amorphous La2O3-ZrO2-HfO2-Y2O3 (39 mol% La2O3, 17 mol% HfO2 and 2.8 mol% Y2O3, balance ZrO2); ML-r2SCAN with HSE06's shift (remark: a learned potential made the glass; this method failed a lab check); estimated Tauc-plot optical bandgap: 5.22 eV
amorphous Ti44La32Nb24 oxide; ML-r2SCAN with HSE06's shift (remark: a learned potential made the glass; this method failed a lab check); estimated Tauc-plot optical bandgap: 4.35 eV
amorphous Si49Ba32B19 oxide; ML-r2SCAN with HSE06's shift (remark: a learned potential made the glass; this method failed a lab check); estimated Tauc-plot optical bandgap: 6.26 eV
amorphous Ge47Se26Si27; ML-r2SCAN with HSE06's shift (remark: a learned potential made the glass; this method failed a lab check); estimated Tauc-plot optical bandgap: 0.84 eV
amorphous HfO2-SiO2-ZrO2-Al2O3 (21.2 mol% SiO2, 15.9 mol% ZrO2 and 5.8 mol% Al2O3, balance HfO2); ML-r2SCAN with HSE06's shift (remark: a learned potential made the glass; this method failed a lab check); estimated Tauc-plot optical bandgap: 5.54 eV
amorphous Hf41La36Al23 oxynitride with 31% N; ML-r2SCAN with HSE06's shift (remark: a learned potential made the glass; this method failed a lab check); estimated Tauc-plot optical bandgap: 3.70 eV
amorphous Hf53Sc25Si14Al8 oxide; ML-r2SCAN with HSE06's shift (remark: a learned potential made the glass; this method failed a lab check); estimated Tauc-plot optical bandgap: 5.64 eV
amorphous Si51Sr19O17Al13 oxynitride with 36% N; ML-r2SCAN with HSE06's shift (remark: a learned potential made the glass; this method failed a lab check); estimated Tauc-plot optical bandgap: 5.19 eV
amorphous Sn90H10 oxide; ML-r2SCAN with HSE06's shift (remark: a learned potential made the glass; this method failed a lab check); estimated Tauc-plot optical bandgap: 2.21 eV
amorphous B48Ir37Ti15 oxide; ML-r2SCAN with HSE06's shift (remark: a learned potential made the glass; this method failed a lab check); estimated Tauc-plot optical bandgap: 3.92 eV
amorphous Ge35Sb24Se41; ML-r2SCAN with HSE06's shift (remark: a learned potential made the glass; this method failed a lab check); estimated Tauc-plot optical bandgap: 0.59 eV
amorphous Ca0.87Mg0.08Sr0.05OxNy (N/(N+O) = 0.06); ML-r2SCAN with HSE06's shift (remark: a learned potential made the glass; this method failed a lab check); estimated Tauc-plot optical bandgap: 3.46 eV
amorphous Sb35Se49Te16; ML-r2SCAN with HSE06's shift (remark: a learned potential made the glass; this method failed a lab check); estimated Tauc-plot optical bandgap: 1.06 eV
amorphous Hf0.1Sb0.9; ML-r2SCAN with HSE06's shift (remark: a learned potential made the glass; this method failed a lab check); estimated Tauc-plot optical bandgap: 0.63 eV
amorphous Si0.97Y0.03OxNy (N/(N+O) = 0.15); ML-r2SCAN with HSE06's shift (remark: a learned potential made the glass; this method failed a lab check); estimated Tauc-plot optical bandgap: 5.83 eV
amorphous Y0.41Hf0.35Mg0.16La0.08OxNy (N/(N+O) = 0.34); ML-r2SCAN with HSE06's shift (remark: a learned potential made the glass; this method failed a lab check); estimated Tauc-plot optical bandgap: 3.52 eV